| formula | space group | theory | result |
|---|---|---|---|
| Mg<sub>2</sub>Pt<sub>2</sub>Si | Immm | ML-DFT-r2SCAN | width of hyperbolic range 0.051 eV |
| NaDyO<sub>2</sub> | P2<sub>1</sub>/c | ML-DFT-r2SCAN | strongest infrared line 271 cm-1 |
| Ba<sub>8</sub>RhAgAu<sub>2</sub> | P2/m | ML-DFT-r2SCAN | states at Fermi level 0.63 per eV per atom |
| Sb<sub>6</sub>Bi<sub>3</sub>Te<sub>2</sub>Se | C2/m | ML-r2SCAN+rVV10 | density 7.40 g/cm³ |
| Ba6IrTl | R-3 | ML-DFT-r2SCAN | plasmonic quality −ε1/ε2 at 633 nm 0.31 |
| La<sub>3</sub>Dy<sub>2</sub>Si<sub>4</sub> | C2/m | ML-DFT-r2SCAN | interband ε2 (2 eV) 17.3 |
| C12H24B2F8Na5NdO21 | R32 | ML-r2SCAN+rVV10 | distance to the next valence band 0.001 eV |
| Zr13Al3CuAu9 | Cm | ML-DFT-r2SCAN | Poisson ratio 0.353 |
| UAlGe2 | #123 | ML-DFT-r2SCAN | bulk over shear modulus 1.47 |
| Na<sub>2</sub>BaPbCl<sub>6</sub> | R3 | ML-DFT-HSE06 | estimated least direct gap 5.44 eV |
| EuCrO<sub>4</sub>(OH) | P2<sub>1</sub>/c | ML-r2SCAN shifted to the HSE06 gap | birefringence at long wavelengths 0.045 |
| RbReO<sub>2</sub>F<sub>4</sub> | P-42<sub>1</sub>m | ML-r2SCAN+rVV10 | electron density of states mass 25.9 m_e |
| La<sub>5</sub>Ge<sub>3</sub> | I4/mcm | ML-DFT-r2SCAN | elastic constant (C13) 35 GPa |
| MgCu2Zn4 | I4/mmm | ML-DFT-r2SCAN | sunlight absorbed by an opaque piece 25.9 % |
| FeGeO<sub>2</sub>(SO<sub>4</sub>) | Pbcm | ML-r2SCAN shifted to the HSE06 gap | onset of direct absorption at 10 per μm 5.84 eV |
| Li8U3Ag16Se18 | P3 | ML-r2SCAN+rVV10 and r2SCAN | largest longitudinal d 7.4 pC/N |